monoclinic C<sub>14</sub>H<sub>10</sub>O<sub>5</sub> in C2/c / ML-r2SCAN and r2SCAN+rVV10 / total (electronic + ionic) dielectric constant 4.26
triclinic ordered Ba<sub>0.75</sub>Sr<sub>2.25</sub>Al<sub>3</sub>GaO<sub>9</sub> in P1 / ML-r2SCAN / ion-clamped dielectric constant 3.00
junction between InP<sub>0.4375</sub>Sb<sub>0.5625</sub> and In<sub>0.8125</sub>Ga<sub>0.1875</sub>As<sub>0.5</sub>P<sub>0.5</sub>, pseudomorphic on InAs(001) / ML-HSE06+SOC (remark: this method failed a lab check) / VBO (InP<sub>0.4375</sub>Sb<sub>0.5625</sub> − In<sub>0.8125</sub>Ga<sub>0.1875</sub>As<sub>0.5</sub>P<sub>0.5</sub>) 0.46 eV
rhombohedral Cl<sub>3</sub>IrS<sub>6</sub> in R-3c / ML-HSE06 / predicted energy gap 2.97 eV
orthorhombic yttrium indium germanide YInGe in Cmcm, (1 5 1) slab / ML-r2SCAN / E<sub>surf</sub> 0.85 J m⁻²
trigonal strontium yttrium aluminum germanide SrYAl<sub>3</sub>Ge in P3m1, (11-20) slab / ML-r2SCAN / workfunction 3.84 eV
W (110) on top of BaWO<sub>4</sub> (101) (scheelite structure) / ML-r2SCAN+rVV10 with HSE06 band edges / n-type Schottky barrier 1.73 eV
crystalline Ga/Al<sub>2</sub>O<sub>3</sub> interface / ML-r2SCAN (remark: a learned potential made the glass) / work of separation with slabs frozen at the interface geometry 0.62 J m⁻²
junction between Si and In<sub>0.375</sub>Ge<sub>0.625</sub>, pseudomorphic on Si<sub>0.125</sub>Ge<sub>0.875</sub>(001) / ML-HSE06+SOC (remark: this method failed a lab check) / CBO (In<sub>0.375</sub>Ge<sub>0.625</sub> − Si) 0.34 eV
tetragonal Ag<sub>4</sub>Ga<sub>3</sub> intermetallic in I4/mmm / ML-r2SCAN / shear modulus μ 20.0 GPa
monolayer SnSe on TaC(100) / ML-r2SCAN+rVV10 / unrelaxed interfacial cleavage energy 0.85 J m⁻²
monoclinic magnesium zinc oxide Mg<sub>2</sub>ZnO<sub>3</sub> in C2/m / ML-r2SCAN+rVV10 / shear modulus μ 114 GPa
ThTe<sub>2</sub>Br<sub>2</sub> (2L) / ML-r2SCAN+rVV10 (remark: this method failed a lab check) / reversible work of separation per unit interface area 0.229 J m⁻²
monoclinic AsN<sub>3</sub>O<sub>9</sub> in Cc / ML-r2SCAN / B<sub>0</sub> 10.8 GPa
WSe<sub>2</sub> monolayer contacted by Ni (100) / ML-r2SCAN+rVV10 / unrelaxed interfacial cleavage energy 1.25 J m⁻²
HfGa2PdO in Pmc21 / ML-r2SCAN / predicted energy gap 0.00 eV